# Learned estimates of DFT results for possibly hypothetical materials

Task: estimate the ML-r2SCAN+rVV10 result for HfH₂ (101) grown on MgGeN₂ (010) (remark: this method failed a lab check).
Answer: work of separation (WoS) 2.08 J/m2

Q: What does ML-r2SCAN+rVV10 give for tetragonal MoO₂ (101) grown on BeO (101̄0) (remark: this method failed a lab check)?
A: The work of separation (WoS) is 1.44 J/m2.

Q: What does ML-r2SCAN+rVV10 give for Zn₂SnO₄ (001) [spinel (100)] grown on SrHCl (001) (remark: this method failed a lab check)?
A: The work of separation (WoS) is 0.59 J/m2.

Task: estimate the ML-r2SCAN+rVV10 result for Pbam Pb3O4(100) on P41212 TeO2(100) (remark: this method failed a lab check).
Answer: work of separation (WoS) 0.52 J/m2

Q: What does ML-r2SCAN+rVV10 give for MgCl₂ (0001) grown on PtS (110) (remark: this method failed a lab check)?
A: The work of separation (WoS) is 0.22 J/m2.

Task: estimate the ML-r2SCAN+rVV10 result for Zr (0001) grown on BaMg₂P₂ (0001) (remark: this method failed a lab check).
Answer: work of separation (WoS) 1.83 J/m2

Task: estimate the ML-r2SCAN+rVV10 result for Ru₄Si₃ (001) grown on Ti₅Se₄ (110) (remark: this method failed a lab check).
Answer: work of separation (WoS) 1.92 J/m2

Task: estimate the ML-r2SCAN+rVV10 result for ZnSe (100) grown on YCuS₂ (100) (remark: this method failed a lab check).
Answer: work of separation (WoS) 0.62 J/m2

Task: estimate the ML-r2SCAN+rVV10 result for Cu₂CdSiS₄ (010) grown on CuGaSe₂ (110) (remark: this method failed a lab check).
Answer: work of separation (WoS) 0.43 J/m2

Task: estimate the ML-r2SCAN+rVV10 result for F-43m HoAuSn(110) on Fd-3m C(100) (remark: this method failed a lab check).
Answer: work of separation (WoS) 2.94 J/m2

Q: What does ML-r2SCAN+rVV10 give for Pm-3m TiRu(110) on P-4m2 GaInAs2(100) [zincblende (110)] (remark: this method failed a lab check)?
A: The work of separation (WoS) is 2.64 J/m2.

Task: estimate the ML-r2SCAN+rVV10 result for Pnma CaSnO3(010) on Fm-3m Al(111), fit 2 (remark: this method failed a lab check).
Answer: work of separation (WoS) 2.48 J/m2

Q: What does ML-r2SCAN+rVV10 give for I-42d CdSiAs2(110) on Fmmm Na2As3(111) (remark: this method failed a lab check)?
A: The work of separation (WoS) is 0.53 J/m2.

Q: What does ML-r2SCAN+rVV10 give for hexagonal NbN (101̄1) grown on Ca₄As₂O (001) (remark: this method failed a lab check)?
A: The work of separation (WoS) is 1.75 J/m2.

Task: estimate the ML-r2SCAN+rVV10 result for Ti (101̄0) grown on YNi₂ (100), coincidence cell 2 (remark: this method failed a lab check).
Answer: work of separation (WoS) 4.07 J/m2

Q: What does ML-r2SCAN+rVV10 give for Sr (0001) grown on Be (0001) (remark: this method failed a lab check)?
A: The work of separation (WoS) is 2.02 J/m2.

Q: What does ML-r2SCAN+rVV10 give for Al (100) grown on Ti₂GaN (101̄0) (remark: this method failed a lab check)?
A: The work of separation (WoS) is 1.66 J/m2.

Task: estimate the ML-r2SCAN+rVV10 result for Pbcn AlTaO4(001) on F-43m GaP(100) (remark: this method failed a lab check).
Answer: work of separation (WoS) 0.78 J/m2

Q: What does ML-r2SCAN+rVV10 give for MgF₂ (110) grown on CdTe (110) (remark: this method failed a lab check)?
A: The work of separation (WoS) is 0.32 J/m2.

Q: What does ML-r2SCAN+rVV10 give for HfTe₃ (001) grown on WC (112̄0), coincidence cell 3 (remark: this method failed a lab check)?
A: The work of separation (WoS) is 1.42 J/m2.

Q: What does ML-r2SCAN+rVV10 give for CuInS₂ (110) grown on BaMgF₄ (010) (remark: this method failed a lab check)?
A: The work of separation (WoS) is 0.51 J/m2.

Task: estimate the ML-r2SCAN+rVV10 result for PdCoO₂ (011̄5) grown on rhombohedral Al₂O₃ (011̄2), coincidence cell 2 (remark: this method failed a lab check).
Answer: work of separation (WoS) 1.58 J/m2

Task: estimate the ML-r2SCAN+rVV10 result for MgGeP₂ (100) grown on MgAu (110), coincidence cell 4 (remark: this method failed a lab check).
Answer: work of separation (WoS) 1.45 J/m2

Q: What does ML-r2SCAN+rVV10 give for Fm-3m LaSb(100) on Pm-3m TiRu(111) (remark: this method failed a lab check)?
A: The work of separation (WoS) is 2.72 J/m2.